Neural-network predictions for materials that may not exist (not calculations):

Task: estimate the ML-DFT (r2SCAN) result for Ti4Cr6Si3AuC3 (space group P3m1).
Answer: bulk modulus under hydrostatic loading 170 GPa

Task: estimate the ML-DFT (r2SCAN) result for monoclinic Ca4Ir3 (space group C2/c).
Answer: bulk modulus under hydrostatic loading 61 GPa

Task: estimate the ML-DFT (r2SCAN) result for triclinic La2Tl6Te9Se3 (space group P-1).
Answer: bulk modulus under hydrostatic loading 27 GPa

Q: What does ML-r2SCAN+U give for Na2NiVF7 (space group Imma)?
A: The bulk modulus under hydrostatic loading is 66 GPa.

Task: estimate the ML-DFT (r2SCAN) result for monoclinic MgSc2TaN4 (space group P2/m).
Answer: bulk modulus under hydrostatic loading 229 GPa

Task: estimate the ML-r2SCAN+rVV10 result for orthorhombic Cd5GaAgTe4Se6 (space group Cmcm).
Answer: bulk modulus under hydrostatic loading 41 GPa

Q: What does ML-DFT (r2SCAN) give for Mo2Be (space group Cmcm)?
A: The bulk modulus under hydrostatic loading is 237 GPa.

Task: estimate the ML-DFT (r2SCAN) result for monoclinic Ca2Y3Mg3Ga2 (space group C2/c).
Answer: bulk modulus under hydrostatic loading 41 GPa

Q: What does ML-DFT (r2SCAN) give for Ca2AgGe6 (space group Amm2)?
A: The bulk modulus under hydrostatic loading is 59 GPa.

Task: estimate the ML-DFT (r2SCAN) result for trigonal Nb2ZnGa3 (space group P3m1).
Answer: bulk modulus under hydrostatic loading 146 GPa

Task: estimate the ML-DFT (r2SCAN) result for monoclinic Ga3GePd3Rh (space group Cm).
Answer: bulk modulus under hydrostatic loading 147 GPa

Task: estimate the ML-r2SCAN+U result for monoclinic Li4MnSi2O7 (space group Cc).
Answer: bulk modulus under hydrostatic loading 86 GPa

Task: estimate the ML-DFT (r2SCAN) result for orthorhombic NiRh4Se2Ge (space group Immm).
Answer: bulk modulus under hydrostatic loading 159 GPa

Task: estimate the ML-DFT (r2SCAN) result for tetragonal SrMgZn2O4 (space group I-42m).
Answer: bulk modulus under hydrostatic loading 105 GPa

Q: What does ML-DFT (r2SCAN) give for tetragonal Zr3V6Hg2Mo6Pb8 (space group P41)?
A: The bulk modulus under hydrostatic loading is 93 GPa.

Q: What does ML-r2SCAN+U give for BaSrNaFeO6 (space group F-43m)?
A: The bulk modulus under hydrostatic loading is 100 GPa.

Task: estimate the ML-DFT (r2SCAN) result for tetragonal Li3HgN4F4 (space group P4212).
Answer: bulk modulus under hydrostatic loading 39 GPa

Task: estimate the ML-r2SCAN+rVV10 result for monoclinic Sc5Se6 (space group C2/m).
Answer: bulk modulus under hydrostatic loading 73 GPa

Task: estimate the ML-DFT (r2SCAN) result for trigonal LiNi3Zn2 (space group P-3m1).
Answer: bulk modulus under hydrostatic loading 141 GPa

Q: What does ML-DFT (r2SCAN) give for orthorhombic Lu2NiRh3 (space group Cmmm)?
A: The bulk modulus under hydrostatic loading is 159 GPa.

Q: What does ML-DFT (r2SCAN) give for Ba4Co2Ag3Pd2Au2 (space group F-43m)?
A: The bulk modulus under hydrostatic loading is 50 GPa.

Task: estimate the ML-DFT (r2SCAN) result for monoclinic Na5Li3Zr2S8 (space group C2/c).
Answer: bulk modulus under hydrostatic loading 44 GPa

Q: What does ML-DFT (r2SCAN) give for orthorhombic Hf6IrGa2 (space group Cmcm)?
A: The bulk modulus under hydrostatic loading is 132 GPa.

Task: estimate the ML-r2SCAN+rVV10 result for triclinic C12H13CsO9 (space group P-1).
Answer: bulk modulus under hydrostatic loading 14 GPa

Q: What does ML-r2SCAN+rVV10 give for WMoSeO3 (space group P3m1)?
A: The bulk modulus under hydrostatic loading is 75 GPa.

Q: What does ML-DFT (r2SCAN) give for monoclinic NaLaMoWO8 (space group C2/m)?
A: The bulk modulus under hydrostatic loading is 73 GPa.

Q: What does ML-r2SCAN+rVV10 give for Ba4Sr2Bi3Sb3 (space group R32)?
A: The bulk modulus under hydrostatic loading is 30 GPa.

Q: What does ML-DFT (r2SCAN) give for trigonal LiPdSbO6 (space group P-31c)?
A: The bulk modulus under hydrostatic loading is 78 GPa.

Q: What does ML-DFT (r2SCAN) give for tetragonal AcMg2Si2 (space group P4/nmm)?
A: The bulk modulus under hydrostatic loading is 63 GPa.

Q: What does ML-DFT (r2SCAN) give for AgCu2SiS4 (space group I-42m)?
A: The bulk modulus under hydrostatic loading is 80 GPa.

Q: What does ML-DFT (r2SCAN) give for hexagonal Sr2PdAl3 (space group P63/mmc)?
A: The bulk modulus under hydrostatic loading is 57 GPa.

Q: What does ML-DFT (r2SCAN) give for tetragonal BaAl2GaSn (space group I4mm)?
A: The bulk modulus under hydrostatic loading is 50 GPa.